Estimates from a network trained on simulations for materials that may not exist (not simulated directly):

junction between GaSb and GaAs1−xSbx (x = 0.5) (substrate: InP(001)) | ML-HSE06 + spin-orbit coupling (remark: this method failed a lab check) | electron barrier from the first layer into the second -0.39 eV
Ni4Ge3Te (space group Pmm2, #25) | ML-r2SCAN | bulk modulus 130 GPa